Ce6Si4S17 (space group P-1), (100) surface by ML-r2SCAN meta-GGA -> VBM depth below vacuum 4.99 eV
RbSbTe (space group C2/c), (110) surface by ML-r2SCAN+rVV10 -> VBM depth below vacuum 3.75 eV
(110)-oriented Ga3YBaO7 surface (space group Cmm2) by ML-r2SCAN+rVV10 -> VBM depth below vacuum 5.63 eV
(110)-oriented Ga14In6Ti3O36 surface (space group P1) by ML-r2SCAN meta-GGA -> VBM depth below vacuum 6.96 eV